Calculated results with some random noise added

α-Al2O3, C replacing O paired with Ti replacing Al / approximate HSE (remark: C_O–Ti_Al(-3) has rearranged away from the named sites) / (2-/3-) thermodynamic transition level above the valence band edge: 7.78 eV